- Lu2ZnS4 (#160), erbium-on-lutetium substitution, in the growth that favours it most: ML-r2SCAN with HSE06 band edges (remark: further charges may be stable) formation energy (E_F = E_g/2) 0.04 eV
- Zr3N4 (Pnma), interstitial H: an ML model of the study of a defect (r2SCAN, against HSE06's band edges) (remark: further charges may be stable) defect formation energy (DFE) with E_F at the center of the band gap, under defect-favoring growth conditions 0.66 eV
- Ta2Pd3Se8 (#55), fluorine-on-selenium substitution, in the growth that favours it most: ML-r2SCAN with HSE06 band edges (remark: further charges may be stable) formation energy (E_F = E_g/2) 1.23 eV
- Rb2HfPt2O7 (R-3), interstitial H, in the growth that favours it most: ML-r2SCAN+rVV10 with HSE06 band edges (remark: further charges may be stable) formation energy (E_F = E_g/2) 1.33 eV
- Sc4SnO7 (Pmn21), interstitial Sc, in the growth that favours it most: ML-r2SCAN with HSE06 band edges (remark: further charges may be stable) formation energy (E_F = E_g/2) 3.85 eV
- Cd4TeSe3 (#25), lithium-on-cadmium substitution, in the growth that favours it most: ML-r2SCAN+rVV10 with HSE06 band edges (remark: further charges may be stable) formation energy (E_F = E_g/2) 0.42 eV
- GeTiO3 (#99), oxygen interstitial, in the growth that favours it most: ML-r2SCAN with HSE06 band edges (remark: further charges may be stable) formation energy (E_F = E_g/2) 1.52 eV
- monoclinic Ag2CO3, hydrogen interstitial, in the growth that favours it most: ML-r2SCAN with HSE06 band edges (remark: further charges may be stable) formation energy (E_F = E_g/2) 1.27 eV
- AgP15 (#2), selenium-on-phosphorus substitution, in the growth that favours it most: ML-r2SCAN+rVV10 with HSE06 band edges (remark: further charges may be stable) formation energy (E_F = E_g/2) 0.66 eV
- TiTl10Si2O13 (#8), vacant silicon site, in the growth that favours it most: ML-r2SCAN with HSE06 band edges (remark: further charges may be stable) formation energy (E_F = E_g/2) 3.19 eV
- Fe3Ge4Sb3 (#229), vanadium-on-germanium substitution: an ML model of the study of a defect (r2SCAN, against HSE06's band edges) (remark: further charges may be stable) defect formation energy (DFE) with E_F at the center of the band gap, under defect-favoring growth conditions 1.64 eV
- olivine-type MgAl2S4, silicon-on-aluminum substitution, in the growth that favours it most: ML-r2SCAN with HSE06 band edges (remark: further charges may be stable) formation energy (E_F = E_g/2) 0.47 eV
- CuAgSe4 (P212121), Se vacancy, in the growth that favours it most: ML-r2SCAN+rVV10 with HSE06 band edges (remark: further charges may be stable) formation energy (E_F = E_g/2) 0.92 eV
- LaNbCu2O7 (#11), oxygen interstitial, in the growth that favours it most: ML-r2SCAN with HSE06 band edges (remark: further charges may be stable) formation energy (E_F = E_g/2) 1.78 eV
- Ga3AlN4 (#8), hydrogen interstitial, in the growth that favours it most: ML-r2SCAN with HSE06 band edges (remark: further charges may be stable) formation energy (E_F = E_g/2) 2.00 eV
- KCuS (#62), lanthanum-on-copper substitution, in the growth that favours it most: ML-r2SCAN+rVV10 with HSE06 band edges (remark: further charges may be stable) formation energy (E_F = E_g/2) 4.13 eV
- InGaB2As4 (#1), vacant arsenic site, in the growth that favours it most: ML-r2SCAN with HSE06 band edges (remark: further charges may be stable) formation energy (E_F = E_g/2) 2.37 eV
- CaY2O4 (Fd-3m), interstitial O, in the growth that favours it most: ML-r2SCAN with HSE06 band edges (remark: further charges may be stable) formation energy (E_F = E_g/2) 1.52 eV
- Sb2Te2S (#166), vacant antimony site, in the growth that favours it most: ML-r2SCAN+rVV10 with HSE06 band edges (remark: further charges may be stable) formation energy (E_F = E_g/2) 0.13 eV
- LaCuOSe (P4/nmm), Cl on Se's site, in the growth that favours it most: ML-r2SCAN with HSE06 band edges (remark: further charges may be stable) formation energy (E_F = E_g/2) 1.70 eV
- K2LiBi (Cmcm), Bi on K's site, in the growth that favours it most: ML-r2SCAN with HSE06 band edges (remark: further charges may be stable) formation energy (E_F = E_g/2) 1.31 eV
- LaAg5F8 (I-4m2), Zr on La's site: an ML model of the study of a defect (r2SCAN, against HSE06's band edges) (remark: further charges may be stable) defect formation energy (DFE) with E_F at the center of the band gap, under defect-favoring growth conditions 0.87 eV
- LiGeNbO5 (#14), vacant lithium site, in the growth that favours it most: ML-r2SCAN with HSE06 band edges (remark: further charges may be stable) formation energy (E_F = E_g/2) 1.05 eV
- MgHgZn2Te4 (#121), argon interstitial, in the growth that favours it most: ML-r2SCAN+rVV10 with HSE06 band edges (remark: further charges may be stable) formation energy (E_F = E_g/2) 2.67 eV